Calculated results with some random noise added

HfZrO4 (Pc), Ta_Hf-O_i complex, an ordered alloy by approximate HSE06 (remark: the host may rearrange around Ta_Hf–O_i(-3)) -> reaction energy gain for Ta_Hf(-1) + O_i(-2) → Ta_Hf–O_i(-3) 0.33 eV